Estimates for ideal, clean interfaces

crystal & theory & remark & work of separation W_sep [J/m^2] \\
\hline
tetragonal MnAl(001) on top of rhombohedral BaSnF6(11-20) & surrogate r2SCAN+rVV10 & this method failed a lab check: work of separation & 1.4 \\